magnesium dibromide (P3̄m1)
functional: ML-r²SCAN+U+rVV10
remark: without LO-TO splitting
highest Γ-point phonon frequency: 305 cm^-1

Cs3Ba2Sc2P3Se14 (P-1)
functional: ML-HSE
predicted band gap: 2.31 eV